ML-DFT-HSE06 predicts that Sn₂(TeO₃)₂(TeO₄) (C2/c, #15) has a volume of 15.0 Å³/atom.
ML-DFT-r2SCAN predicts that NdOs₁₂ (I4̄m2, #119) has an interband ε2 (3 eV) of 27.1.